ML-DFT-HSE06 gives SnGe2I6 (space group R-3) a predicted VBM–CBM gap of 2.51 eV.
ML-DD-r²SCANH with spin-orbit coupling gives TlCd2O2(GaO3) (space group Pbam, #55) a predicted VBM–CBM gap of 1.87 eV.
ML-DFT-HSE06 predicts that LaAgSSe (space group P4/nmm) has a predicted VBM–CBM gap of 2.00 eV.
ML-DFT-HSE06 predicts that Cs4Rb2W3O6F12 (space group I4/m, #87) has a predicted VBM–CBM gap of 5.84 eV.
ML-DFT-HSE06 predicts that SrMg2F6 (space group Pnma, #62) has a predicted VBM–CBM gap of 9.55 eV.
ML-DFT-HSE06 predicts that AgZnBeAlTe4 (space group Pc, #7) has a predicted VBM–CBM gap of 2.53 eV.
ML-DFT-HSE06 gives Sr3P2 (space group Ia-3) a predicted VBM–CBM gap of 1.95 eV.
ML-DFT-HSE06 predicts that La3PrTi6O18 (space group P-3c1, #165) (remark: 4f levels left out) has a predicted VBM–CBM gap of 4.18 eV.
ML-DFT-HSE06 gives Al2PdS4 (space group Cccm) a predicted VBM–CBM gap of 2.15 eV.
ML-DFT-HSE06 gives K4Sr3Bi(CO3)4SF3 (space group Pmm2) a predicted VBM–CBM gap of 2.22 eV.
ML-DFT-HSE06 gives Ge2MnCr3S8 (space group R-3m, #166) a predicted VBM–CBM gap of 0.03 eV.
ML-DFT-HSE06 predicts that Mn5Te2Se3 (space group P6322) has a predicted VBM–CBM gap of 1.57 eV.
ML-DFT-HSE06 gives Tl2ZrH4Cl2 (space group C2/m) a predicted VBM–CBM gap of 2.56 eV.
ML-DFT-HSE06 predicts that La2PbAt2 (space group P-3m1, #164) has a predicted VBM–CBM gap of 0.49 eV.
ML-DFT-HSE06 gives KAcCuO3 (space group C2/m) a predicted VBM–CBM gap of 3.04 eV.
ML-DFT-HSE06 predicts that Ba4Zr3TiO12 (space group I4mm, #107) has a predicted VBM–CBM gap of 4.13 eV.